crystal, space group, case, functional, remark, result
HfCoH, Pnma, (101)-oriented surface, ML-r2SCAN, -, E_surf 1.92 J/m2
Cu₃NbS₄ (110) covered by LiGa (110), -, -, ML-r²SCAN+rVV10 with HSE06 band edges, this method failed a lab check, electron injection barrier 0.81 eV
a-Ge₀.₂₈Si₀.₂₁Te₀.₅₁, -, -, ML-r²SCAN+rVV10, a learned potential made the glass, E_form 0.07 eV per atom
amorphous Mg39Si35Ta15Sc11 oxynitride with 6% N, -, -, ML-r2SCAN, a learned potential made the glass, E_form -2.90 eV per atom
amorphous La0.6Lu0.4O1.5 on monolayer MoTe2, -, -, ML-r²SCAN with hybrid band edges, a learned potential made the glass; this method failed a lab check, CBO (La₀.₆Lu₀.₄O₁.₅ relative to MoTe₂) 3.11 eV
HfPd₆, C2/m, (101̄)-oriented surface, ML-r2SCAN, -, r²SCAN ΔE_ads(C) 2.36 eV
Be8PoTe6O, Pmn21, -, ML-r²SCAN+rVV10, -, bulk modulus K 66 GPa
Nb3Cu4Ge4, Immm, (121) surface, an ML model of the study of adsorption in HSE06 (starting from r²SCAN's structures), -, DFT-HSE06 adsorption energy of atomic hydrogen -0.58 eV
a-Te₀.₇₁Ta₀.₂₉O₂.₁₅, -, -, ML-r²SCAN with HSE06's shift, a learned potential made the glass; this method failed a lab check, predicted optical gap E_opt from Tauc extrapolation 3.71 eV
Sr₆CaHf(BO₃)₆, R3̄, C at the O position, ML-r²SCAN with HSE06 band edges, further charges may be stable, (+/0) charge transition level above the VBM 2.74 eV
HgZn4Te5, P21, -, ML-r²SCAN+rVV10, -, mh* 0.57 mₑ
In (001)/1L-ZrNCl, -, -, ML-r²SCAN+rVV10 with HSE06 band edges, this method failed a lab check, electron injection barrier 0.18 eV
MnGeOSe, P21/c, -, ML-HSE06, -, predicted bandgap energy 2.17 eV
Ca₂NdBi₃O₈, Pn3̄m, temperature: 300 K, ML-r2SCAN, -, lattice thermal conductivity κ_pure of isotopically pure material 2.56 W/(m·K)
a-Si₀.₅₇Lu₀.₃₆B₀.₀₇O₁.₇₈, -, -, ML-r2SCAN, a learned potential made the glass, εs 7.34
amorphous As71Ti29 oxide, -, -, ML-r2SCAN, a learned potential made the glass, E_form -2.16 eV per atom
Li3HgZn2In3S9, Cm, temperature: 300, ML-r2SCAN, -, "isotopically pure average lattice thermal conductivity at room temperature (r2SCAN, BTE) 2.91 W/(m·K)"
K₂TlCuCl₆, P6̄m2, -, ML-r²SCAN+rVV10, -, predicted bandgap energy 0.14 eV
Rb₃ThVO₄F₄, R3̄m, -, ML-r2SCAN, -, E_form -3.24 eV per atom
Nb3C2, Fddd, (131) surface, ML-r2SCAN, -, E_surf 2.18 J/m2
Hg0.125Zn0.4375Cd0.4375S0.4375Te0.5625/CdS on InAs(001), -, -, ML-HSE06 + spin-orbit coupling, this method failed a lab check, band offset CBM(CdS) − CBM(Hg₀.₁₂₅Zn₀.₄₃₇₅Cd₀.₄₃₇₅S₀.₄₃₇₅Te₀.₅₆₂₅) -0.26 eV
Cs₃AgSn₂Ge₂Te₈, C2/c, (221̄)-oriented surface, ML-r2SCAN, -, E_surf 0.15 J/m2
LiAg₂VO₄, Pmn2₁, (010)-oriented surface, ML-r2SCAN, -, E_surf 0.38 J/m2
ScTiN2, I41/amd, "neutral N vacancy, N-rich", ML-r2SCAN, -, ΔEf 3.70 eV
TcAs₄, Cc, -, ML-HSE06, -, predicted bandgap energy 0.99 eV
Os (101̄1)/Ca₂Si (011) interface, -, -, ML-r²SCAN+rVV10, this method failed a lab check, work per unit area to separate the interface into two free surfaces 2.92 J/m2
Cs₁₀MgGa₃H₂₁, P1̄, -, ML-r2SCAN, -, E_form -0.30 eV per atom
CuZn (110)–NaTaO₃ (120) interface, -, -, ML-r²SCAN+rVV10 with HSE06 band edges, -, electron injection barrier 0.13 eV
Ge₀.₈Y₀.₂O₁.₃₈N₀.₃₅ on GaN, -, -, ML-r²SCAN with hybrid band edges, a learned potential made the glass; this method failed a lab check, CBO (Ge₀.₈Y₀.₂O₁.₃₈N₀.₃₅ relative to GaN) 0.89 eV
LaCrSiO₅, C2/c, -, ML-r²SCAN+U, -, bulk modulus K 158 GPa
Rb₂LiSb, Cmcm, -, ML-HSE06 + spin-orbit coupling, -, mh* 3.04 mₑ
Li dissolved in Co (hcp) at 650 K, -, -, ML-r2SCAN, -, grain boundary segregation free energy -0.19 eV